## Ba4Ga4In3RhZn4 (Pm, no. 6)
ML-DFT (r2SCAN) results
bulk modulus: 44.3 GPa

## monolayer WSSe (Se side down) on Cu3Au(111)
ML-r2SCAN+rVV10 with HSE06 band edges results
remark: this method failed a lab check
n-SBH: 0.91 eV

## amorphous H54C29Si17 at 1.929 g/cm³
ML-r2SCAN+rVV10 results
remark: a learned potential made the glass
Young's modulus: 89 GPa

## Ni3LiAs3 (P21/m)
ML-r2SCAN+rVV10 results
formation energy per atom: -0.36 eV atom⁻¹

## ordered Sr0.5Ca0.5Mg (P4/mmm, no. 123)
ML-DFT (r2SCAN) results
bulk modulus: 22.9 GPa

## film of In(101) on LaInO3(100)
ML-r2SCAN+rVV10 with HSE06 band edges results
n-SBH: 1.23 eV

## SbH9C8SN2 (P-1, no. 2)
ML-r2SCAN+rVV10 results
formation energy per atom: 0.00 eV atom⁻¹

## monolayer WSSe (S side down) on NbN(100)
ML-r2SCAN+rVV10 with HSE06 band edges results
remark: this method failed a lab check
n-SBH: 0.31 eV

## film of Cu3Au(111) on ScPO4(100)
ML-r2SCAN+rVV10 results
remark: this method failed a lab check
work of separation: 0.61 J/m²

## ILiMnO6 (P312, no. 149), at 300 K
ML-DFT (r2SCAN) results
lattice contribution to thermal conductivity in the isotopically pure limit: 9.0 W/mK

## non-crystalline Ta2O5-TiO2-WO3 (molar ratio 41.8:45.4:12.8)
ML-DFT (r2SCAN) results
remark: a learned potential made the glass
ε(0): 21.0

## non-crystalline B25C42N13Si20 (density 2.854 g/cm³)
ML-r2SCAN+rVV10 results
remark: a learned potential made the glass
energy of formation ΔEf: 0.03 eV atom⁻¹